Read every value below as a machine-learned estimate of what the stated method would give, not as a calculation or measurement. Some random noise has been added.

In this work, the relaxed work of separation for an interface holding chlorine impurities at 1.3e15 cm⁻² between Cu (111) and Ga2O3 (100) (β-gallia type) (remark: not checked against measurements) at the surrogate DFT-r2SCAN level is 0.32 J m⁻².
The short answer is that the surrogate r²SCAN+rVV10 relaxed separation work for NiAl (110) deposited over phosphorus at 12.3 atoms per nm² on CrB-type TaB (111) (remark: this method has passed no lab check, and failed one on pairs that react) is 1.7 J m⁻².
The short answer is that the surrogate DFT-HSE06 pair binding energy (positive = bound) for neutral defects for Ca on Si's site next to Sb on Si's site in beta-Si3N4 (P63/m) is about 5.0 eV.
The surrogate DFT-r2SCAN functional places the impurity-modified work of separation for an interface holding nitrogen at a dose of 1.1e15 cm^-2 between In (101) and TaN (10-10) (tungsten carbide type) (remark: not checked against measurements) at 0.4 J m⁻².
The surrogate r²SCAN+rVV10 value of the work of adhesion (energy per area to part the interface into relaxed surfaces, leaving the impurity where the energy is lower) for NiAl (110) on TiO2-terminated cubic perovskite-type SrTiO3 (001) with sulfur at 0.38 monolayer coverage between them (remark: this method failed a lab check: a work of adhesion's change between two substrates) is about 0.58 J m⁻².
At the surrogate DFT-HSE06 level, the complex binding energy for neutral defects (energy cost of separating the pair) for the (Co(Ge) + Ni(Si)) complex in zinc blende Si₀.₅Ge₀.₅ (ordered alloy phase) is 0.6 eV.
With exchange and correlation described by surrogate DFT-r2SCAN, the relaxed separation work (lower of the values for leaving the impurity on the film or on the substrate) for Bi (0001) deposited over aluminum at a coverage of 0.86 ML on calcium hexaboride-type YB6 (111) (remark: not checked against measurements) is 0.7 J m⁻².
Q: What is the surrogate DFT-HSE06 total neutral-cluster binding energy for the dopant-decorated vacancy SnBe3V in silicon? A: 5.28 eV.
The value we adopt for the surrogate DFT-r2SCAN separation energy per unit area (after relaxation, impurity kept on the side that minimizes the energy) of an overlayer of Rh (111) on rock salt-type MgO (110) with an amount of nitrogen equivalent to 1/3 ML at the buried interface (remark: not checked against measurements) is 1.2 J m⁻².
For one gold atom in an interstitial position at the interface of Si (001) with an overlayer of TaRh3 (remark: an idealized interface), we find the surrogate DFT-r2SCAN energy of segregation (dopant at the optimal interface site minus dopant in the semiconductor) to be -2.1 eV.
Q: What is the surrogate DFT-HSE06 E$_b$ (positive = bound) for neutral defects for a zirconium–lanthanum defect pair (Zr$_{i}$–La$_{Ge}$) in zinc-blende Si$_{0.5}$Ge$_{0.5}$ (an ordered alloy)? A: 2.1 eV.
System: a vanadium interstitial defect adjacent to a sulfur interstitial defect in alpha-aluminium oxide; functional: surrogate DFT-HSE06; binding energy (positive if they attract) (between neutral defects): 4.82 eV.
